Estimated by a model fitted to DFT

With ML-estimated HSE06, we obtain for the first-neighbour pair formed by one Li atom in place of a host Hf atom and the C_O substitutional defect in m-HfO2 (remark: shallow levels aren't counted) a transition level above valence band (0/-1) of 3.82 eV.